Estimated by a model fitted to DFT

Q: What does ML-predicted r2SCAN+rVV10 give for P63/mmc Nb2GaC(0001) on Pm-3m YbPd(111)?
A: The work of separation W_sep is 3.46 J m⁻².

Q: What does ML-predicted r2SCAN+rVV10 give for Ti4O5(100) (I4/m) on a GaAs(111)B (F-43m) substrate (remark: this method failed a lab check: work of separation)?
A: The work of separation W_sep is 2.07 J m⁻².

Q: What does ML-predicted r2SCAN+rVV10 give for TaB2(10-12) (P6/mmm) on a BaSiO3(001) (P212121) substrate (remark: this method failed a lab check: work of separation)?
A: The work of separation W_sep is 1.4 J m⁻².

Task: estimate the ML-predicted r2SCAN+rVV10 result for IrO2(110) (P42/mnm) on a Co2MnGa(100) (Fm-3m) substrate.
Answer: work of separation W_sep 3.98 J m⁻²

Q: What does ML-predicted r2SCAN+rVV10 give for Nb2C(100) (Pnma) on a CuI(100) (F-43m) substrate (remark: this method failed a lab check: work of separation)?
A: The work of separation W_sep is 1.95 J m⁻².

Q: What does ML-predicted r2SCAN+rVV10 give for Nb5Si3(100) (I4/mcm) on a Ni3C(10-14) (R-3c) substrate?
A: The work of separation W_sep is 4.68 J m⁻².

Task: estimate the ML-predicted r2SCAN+rVV10 result for Ir3Si4(100) (Pnma) on a RbHoSe2(0001) (R-3m) substrate (remark: this method failed a lab check: work of separation).
Answer: work of separation W_sep 0.33 J m⁻²

Task: estimate the ML-predicted r2SCAN+rVV10 result for Nb2GaC(0001) (P63/mmc) on a Zr3Te(110) (I-4) substrate.
Answer: work of separation W_sep 4.39 J m⁻²

Task: estimate the ML-predicted r2SCAN+rVV10 result for Mn3Ga(001) (I4/mmm) on a NbGa3(101) (I4/mmm) substrate.
Answer: work of separation W_sep 3.29 J m⁻²

Task: estimate the ML-predicted r2SCAN+rVV10 result for Pm-3m ScPt(111) on Fm-3m Tl2PtCl6(111) (remark: this method failed a lab check: work of separation).
Answer: work of separation W_sep 2.03 J m⁻²

Task: estimate the ML-predicted r2SCAN+rVV10 result for ZnRh2O4(110) (Fd-3m) on a BaPbO3(001) (Imma) substrate.
Answer: work of separation W_sep 2.74 J m⁻²

Task: estimate the ML-predicted r2SCAN+rVV10 result for BaTe2(100) (I4/mcm) on a Sr3P4(010) (Fdd2) substrate.
Answer: work of separation W_sep 0.75 J m⁻²

Task: estimate the ML-predicted r2SCAN+rVV10 result for KAuO2(010) (Pmmm) on a BeTe(110) (F-43m) substrate.
Answer: work of separation W_sep 0.24 J m⁻²

Task: estimate the ML-predicted r2SCAN+rVV10 result for VRh3(111) (Pm-3m) on an Os(0001) (P63/mmc) substrate.
Answer: work of separation W_sep 6.23 J m⁻²

Q: What does ML-predicted r2SCAN+rVV10 give for Ru(0001) (P63/mmc) on a Pb(111) (Fm-3m) substrate?
A: The work of separation W_sep is 2.54 J m⁻².

Task: estimate the ML-predicted r2SCAN+rVV10 result for LuS(100) (Fm-3m) on a FeNi3(110) (Pm-3m) substrate.
Answer: work of separation W_sep 2.53 J m⁻²

Q: What does ML-predicted r2SCAN+rVV10 give for Rh(111) (Fm-3m) on a VS4(11-1) (C2/c) substrate (remark: this method failed a lab check: work of separation)?
A: The work of separation W_sep is 1.99 J m⁻².

Q: What does ML-predicted r2SCAN+rVV10 give for Im-3m Na(110) on P63/mmc WSe2(0001) (remark: this method failed a lab check: work of separation)?
A: The work of separation W_sep is 0.61 J m⁻².

Task: estimate the ML-predicted r2SCAN+rVV10 result for TaAs2(20-1) (C2/m) on a Na2Se(110) (Fm-3m) substrate (remark: this method failed a lab check: work of separation).
Answer: work of separation W_sep 0.7 J m⁻²

Task: estimate the ML-predicted r2SCAN+rVV10 result for PdSi(011) (Pnma) on a K3As(10-10) (P63/mmc) substrate (remark: this method failed a lab check: work of separation).
Answer: work of separation W_sep 1.15 J m⁻²

Q: What does ML-predicted r2SCAN+rVV10 give for HfRu(110) (Pm-3m) on a LaRh2(100) (Fd-3m) substrate?
A: The work of separation W_sep is 3.71 J m⁻².

Q: What does ML-predicted r2SCAN+rVV10 give for IrO2(100) (P42/mnm) on an InTe(100) (Fm-3m) substrate?
A: The work of separation W_sep is 1.65 J m⁻².

Q: What does ML-predicted r2SCAN+rVV10 give for ThRh3(100) (Pm-3m) on a Ga2AsP(001) (P-4m2) [zincblende (100)] substrate (remark: this method failed a lab check: work of separation)?
A: The work of separation W_sep is 3.89 J m⁻².

Task: estimate the ML-predicted r2SCAN+rVV10 result for Zn(0001) on PdSi(111) (MnP structure) (remark: this method has passed no lab check, and failed one on pairs that react).
Answer: work of separation W_sep 1.64 J m⁻²